ML estimates for known or invented materials (not first-principles results)

formula; space group; functional; K0 [GPa]
Ti18Si24Sb3Pb2Se7; I4/mmm, #139; ML-r2SCAN meta-GGA; 97
HfZn2Al5; C2/m; ML-r2SCAN meta-GGA; 99
Zr2Mn3Co3Sn4; Pnnm, #58; ML-r2SCAN+rVV10; 108
ordered WSe1.5S0.5; R3m, #160; ML-r2SCAN+rVV10; 55
ordered Na2Se0.8S0.2; I4/m, #87; ML-r2SCAN+rVV10; 28
V6Cr5Zn; Immm, #71; ML-r2SCAN meta-GGA; 122
Mg3CuZn2Ge3; P3m1, #156; ML-r2SCAN meta-GGA; 71
LaZn2Ga4; Cmmm; ML-r2SCAN meta-GGA; 71
Ca2RuAgN; P4/mmm, #123; ML-r2SCAN meta-GGA; 83
Sc3Cu2Ge3; Cmcm, #63; ML-r2SCAN meta-GGA; 107
Co4RuGa5; P4/mmm, #123; ML-DFT (PBEsol); 208
K2NiF4-type Rb2MnF4; -; ML-r2SCAN meta-GGA; 45